# Values estimated by a neural network for known or invented materials

formula & theory & remark & work of separation W_sep [J m-2] \\
\hline
interface between Al(111) and CaCO3(10−14) & ML-r2SCAN+rVV10 & this method failed a lab check & 0.49 \\
interface between Ag(001) and K-terminated KMgF3(001) & ML-r2SCAN+rVV10 & this method failed a lab check & 0.30 \\
interface between Ce(111) and B-terminated Ta2B(001) & ML-r2SCAN+rVV10 & this method failed a lab check & 3.55 \\
interface between Ga(010) and ZnTiO3(0001) & ML-r2SCAN+rVV10 & this method failed a lab check & 0.94 \\
interface between Mo(110) and V-terminated V2AlC(0001) & ML-r2SCAN+rVV10 & this method failed a lab check & 5.66 \\
interface between Zn(0001) and PbF2(110) & ML-r2SCAN+rVV10 & this method failed a lab check & 0.40 \\
interface between In(101) and B-terminated ScB2(11−21) & ML-r2SCAN+rVV10 & this method failed a lab check & 1.95 \\
interface between Al3Sc(111) and tungsten carbide-type TaN(10−10) & ML-r2SCAN+rVV10 & this method failed a lab check & 2.27 \\